CoTiN$_2$ (space group I$\bar{4}$2d, No. 122); ML-DFT-r2SCAN; shear modulus 55 GPa